At the ML-r2SCAN+rVV10 level, Rh(001) on a N-terminated TaN(0001) (tungsten carbide type) substrate (remark: this method failed a lab check) shows a W_sep of 4.02 J/m².
At the ML-r2SCAN+rVV10 level, C9H16N2O3 (space group P-1, #2) shows an effective mass of a hole (m*h) of 10.2 m_e.
At the ML-DFT-HSE06 level, MgSc2ZrO6 (space group R3, #146) shows a predicted band gap Eg of 6.28 eV.
At the ML model of a dielectric-dependent hybrid + spin-orbit coupling level, K0.5Na0.5Ta0.5Sb0.5O3/SrTi0.75Ge0.25O3 on LaGaO3(001) (remark: this method failed a lab check) shows a conduction band discontinuity ΔEc (positive if higher in the second layer) of -1.05 eV.
According to an ML model of the study of a defect (r2SCAN+rVV10, against HSE06's band edges), H_{i} in In2SbP (space group I-42d, #122) (remark: further charges may be stable) has a mid-gap defect formation energy in the most favourable chemical-potential limit of 1.48 eV.
According to ML-r2SCAN+rVV10, Al-Si-Hf-Ti-O glass (cation ratio Al:Si:Hf:Ti = 56:20:15:9) (remark: a learned potential made the glass) has a density ρ of 4.16 g/cm^3.
At the ML-r2SCAN with HSE06 band edges level, InAlP2(001) covered by ScNi2 (remark: this method failed a lab check) shows an n-type Schottky barrier height of 0.83 eV.
According to ML-r2SCAN+rVV10, Ga-Sn-Ge-O glass (cation ratio Ga:Sn:Ge = 48:33:19) (remark: a learned potential made the glass) has an E of 114 GPa.
According to ML-DFT-r2SCAN, pyrochlore La2Ir2O7 has a direction-averaged coefficient of linear thermal expansion (CLTE) at 300 K of 7.1 ppm/°C.
At the ML-r2SCAN+U level, a neutral O vacancy in RuCrO2 (space group R-3m) (O-rich) shows a formation energy E_f of 4.44 eV.
According to ML-DFT-r2SCAN, the (201) surface of Zn2MgO3 (space group Pmmn) (from the bulk band edges) has an ionization potential (IP) of 5.25 eV.
According to ML-GW (G₀W₀@r2SCAN), CoIn2S4 (space group I-4, #82) has a predicted band gap Eg of 2.21 eV.
According to ML-DFT-r2SCAN, NbWO6 (space group P2_1/c, #14) has a predicted band gap Eg of 1.25 eV.
At the ML-DFT-r2SCAN level, Sc2MgAu4In (space group R-3m, #166) shows a rigidity modulus of 28.7 GPa.
At the ML-r2SCAN+rVV10 with HSE06 band edges level, the SiO2(100) [I-42d]/hexagonal MoTe2(0001) heterojunction shows a valence band discontinuity ΔEv (positive if higher in the film) of -4.43 eV.
At the ML-DFT-PBEsol level, ZrTiPtRh (space group Immm, #71) shows a B0 of 196 GPa.